Q: What does ML-r2SCAN give for the Ba-Sr-Ag-Sn compound Ba2Sr4Ag3Sn9 in Fmmm?
A: The ΔEf is -0.58 eV per atom.

Q: What does ML-r2SCAN+rVV10 give for the Cd(0001)/Bi2O3(−101) interface (remark: this method failed a lab check)?
A: The work of interfacial separation per unit area is 0.49 J/m².